compound & symmetry & system & method & remark & result \\
\hline
platinum ditelluride–1L bismuth oxybromide interface & - & - & ML-r2SCAN+rVV10 with HSE06 band edges & this method failed a lab check & n-type SBH -0.28 eV \\
Rh2Al3 & Immm & - & ML-r2SCAN & - & intraband plasma frequency 5.16 eV \\
BaSr2YO4F & I4/mcm & neutral V_Ba, barium chemical potential at its upper limit & ML-r2SCAN & - & formation enthalpy 7.67 eV \\
Sr8Pt8Te7SeO48 & P312 & (0001) surface & ML-r2SCAN & - & valence band maximum below the vacuum level 3.74 eV \\
ErWO4Cl & C2/m & - & ML-r2SCAN & - & r2SCAN-calculated ε_inf 3.36 \\
tetragonal germanium dioxide (100) with a hexagonal InGaO3 (0001) overlayer & - & - & ML-r2SCAN+rVV10 & this method failed a lab check & work of separation per unit area 1.10 J/m^2 \\
4H-SiC covered by amorphous Al0.7B0.3O0.6N0.6 & - & - & ML-r2SCAN with hybrid band edges & a learned potential made the glass; this method failed a lab check & conduction-band edge of the insulator above that of the semiconductor 1.10 eV \\
amorphous Sn74Se19In7 oxide & - & - & ML-r2SCAN+rVV10 & a learned potential made the glass & density ρ 6.13 g/cm³ \\
Hf3Zr3CrBi2 & I4_132 & - & ML-r2SCAN & - & estimated band gap 0.00 eV \\
niobium gallium carbide (0001) surface & R3m & - & ML-r2SCAN & - & surface energy per unit area 2.39 J/m^2 \\
K3Cu2Te3Au & P6_3/mmc & - & ML-r2SCAN & - & rigidity modulus 15.5 GPa \\
Ru3Os on amorphous HfO2 with 7 O/nm² between them & - & - & ML-r2SCAN & a learned potential made the glass; this method failed a lab check & WF_eff 5.42 eV \\
HfBe22 & Fd-3m & - & ML-r2SCAN & - & intraband plasma frequency 4.18 eV \\
Y8GaSb3Se4 & R-3m & - & ML-r2SCAN & - & intraband plasma frequency 3.08 eV \\
calcium indium sulfide & Fddd & V_S & ML-DD-RSH-CAM & further charges may be stable & ε(0/-) − Ev 3.40 eV \\
Pd on GaN(0001) & - & - & ML-r2SCAN & - & γ_int 0.17 J/m^2 \\